amorphous Ni₈₆Hf₅Si₉ alloy (at.%) by ML-r2SCAN (remark: a learned potential made the glass) → density 9.23 g cm⁻³
a-(SiO₂)₀.₆₆₇(Nb₂O₅)₀.₂₆(B₂O₃)₀.₀₇₃ by ML-r2SCAN (remark: a learned potential made the glass) → low-frequency dielectric constant 7.9
francium cesium chloride FrCsCl₄ in P6₄22 by ML-HSEsol (remark: without LO-TO splitting) → ω_max(Γ) 326 cm^-1
platinum mercury selenide PtHgSe₃ in P3 by ML-r2SCAN+rVV10 → formation enthalpy -0.31 eV atom⁻¹
gallium aluminum arsenide GaAl₂As₃ in Cc, magnesium-on-gallium substitution by ML-HSE06 (remark: further charges may be stable) → acceptor ionization energy (0/-) 0.02 eV
intermetallic ScInPd₄Zn₂ in P4/mmm by ML-r2SCAN → modulus of rigidity 31.8 GPa
ZrGa₂–CdSe(0001) interface by ML-r2SCAN → specific interfacial energy 0.13 J m-2
Ti10MnSb5 in R3m by ML-r2SCAN → predicted E_gap 0.00 eV
intermetallic Pa₃HfCu₂Au₆ in P6/mmm, neutral missing copper atom, Cu-rich by ML-r2SCAN → E_f 1.12 eV
ScPd₂Ga–ZnO(0001) interface by ML-r2SCAN with HSE06 band edges (remark: this method failed a lab check) → n-type Schottky barrier -0.75 eV
calcium iridium gallium silicide CaIrGa₄Si₂ in P-3 by ML-r2SCAN → B0 90 GPa
Ga₀.₆Zr₀.₄O₁.₇ on a GaN substrate by ML-r2SCAN with hybrid band edges (remark: a learned potential made the glass; this method failed a lab check) → conduction-edge offset (barrier for electrons) 1.10 eV